Neural-network predictions for real and hypothetical materials (not calculations).

- Hf7Ca2O16 (P-4b2, no. 117), missing Hf atom, optimal growth conditions for forming the defect: ML-r2SCAN with HSE06 band edges (remark: further charges may be stable) energy of defect formation with the Fermi level at the gap centre 0.8 eV
- CuAc2AsSe5 (Pnma, no. 62): ML-r2SCAN+rVV10 static dielectric constant ε0 25